{"compound": "SnMgLa2", "space_group": "P4/mmm", "method": "ML-r2SCAN", "shear modulus G [GPa]": 24.9}